ML-r2SCAN with HSE06's shift gives melt-quenched amorphous Al15.8Zr15.1Si5O64 (remark: a learned potential made the glass; this method failed a lab check) an estimated Tauc band gap of 5.47 eV.
ML-r2SCAN gives Y6Pt5Au (Cmmm) an ωp of 5.89 eV.
ML-r2SCAN gives a crystalline Ti3WC4 electrode on a-ZrO2 (remark: a learned potential made the glass; this method failed a lab check) an eWF of 4.13 eV.
an ML model of a dielectric-dependent hybrid + SOC predicts that the junction between BaTiO3 and Ba0.5Sr0.5Hf0.25Ti0.75O3, pseudomorphic on LaAl0.5Ga0.5O3(001) (remark: this method failed a lab check) has a band offset VBM(BaTiO3) − VBM(Ba0.5Sr0.5Hf0.25Ti0.75O3) of 0.39 eV.
ML-r2SCAN predicts that Zn2Au13 (P-1) has an incompressibility of 142 GPa.
an ML model of a learned potential predicts that amorphous As77Ta16Sr7 oxide has a mass density ρm of 4.34 g/cm^3.
ML-HSE06+D3 gives AgErBr4 (I222) (remark: 4f levels left out) an estimated band-gap energy of 4.12 eV.
ML-r2SCAN+U gives Mg2Ni7Pt3O15 (P1) (remark: without LO-TO splitting) a top zone-centre optical mode of 644 cm-1.
ML-r2SCAN+rVV10 with HSE06 band edges gives Fm-3m Au(111) on P4/nmm SnO(001) (remark: this method failed a lab check) an n-type Schottky barrier height of -0.24 eV.
ML-r2SCAN with HSE06 band edges gives a vacant sulfur site (Va_S) in CsCuS4 (P212121) (remark: further charges may be stable) a (0/−) acceptor level above the valence band of 2.11 eV.
ML-r2SCAN gives La2HfWOs4 (01-12) (R-3m) a γ_surf of 1.54 J m⁻².
ML-r2SCAN+rVV10 predicts that Sr2MgSnSe5 (Cmc21) (at 300 K) has a κL (isotopically pure) of 0.99 W/m-K.
ML-r2SCAN+D3 predicts that melt-quenched amorphous gallium-germanium-selenium (25 at.% Ga, 18 at.% Ge and 57 at.% Se) (remark: a learned potential made the glass) has an E_form of -0.44 eV/atom.
ML-r2SCAN+rVV10 gives the (100) surface of Na2InSbCl6 (Fm-3m) a γ_surf of 0.13 J m⁻².
ML-r2SCANh predicts that Ag2ZnSiTe3S (Cm) has an electronic part of the relative permittivity (εel) of 7.74.
ML-HSE06 + SOC gives the junction between InAs0.125P0.875 and Al0.625Ga0.375Sb, pseudomorphic on InAs(001) (remark: this method failed a lab check) a band offset CBM(Al0.625Ga0.375Sb) − CBM(InAs0.125P0.875) of 0.97 eV.